| compound | space group | method | refr. index |
|---|---|---|---|
| rubidium monoxide | Fm-3m, no. 225 | ML-r²SCAN | 1.79 |
| Ti3TcAgAuO8 | Cm, no. 8 | ML-r2SCAN, of the electrons alone, at long wavelengths | 2.82 |
| Ni4W3SO16 | P2/c | ML-r2SCAN+U, of the electrons alone, at long wavelengths | 2.17 |
| silver selenate | Fddd, no. 70 | ML-r²SCAN | 1.97 |
| RbScSi2O6 | C2/c | ML-r²SCAN | 1.74 |
| SrMo2O4 | C2221, no. 20 | ML-r2SCAN+U and HSE06 | 2.42 |
| Ba2SrWO6 | F-43m, no. 216 | ML-HSE06, on the structure from r2SCAN+U, of the electrons alone, at long wavelengths | 1.95 |
| Y3Ga3P2N4 | P-1, no. 2 | ML-r2SCAN, of the electrons alone, at long wavelengths | 2.90 |
| Cs4LiCa2As3 | C2/m | ML-r2SCAN and r2SCAN+rVV10 | 2.38 |
| TmAgS2 | Pnma, no. 62 | ML-HSE | 2.50 |
| Fr21Rb3Ge4F32 | R-3, no. 148 | ML-PBE0, of the electrons alone, at long wavelengths | 1.549 |
| Ra2SrHf2O7 | I4/mmm, no. 139 | ML-HSE | 1.98 |